Estimated by a model fitted to DFT

With surrogate HSE06, we obtain for the S_C substitutional defect and a single Mg atom replacing Si on neighbouring sites in 4H-SiC [P63mc] (remark: shallow levels aren't counted) a CBM-referenced depth of ε(+1/0) of 2.8 eV. Calculations on a nearest-neighbor pair of a Fe_i interstitial and substitutional carbon on the hafnium sublattice in HfO2 [Pca21] with ML-HSE06 yield a pair binding energy (C_Hf(+1) + Fe_i(+3) → C_Hf–Fe_i(+4)) of 2 eV.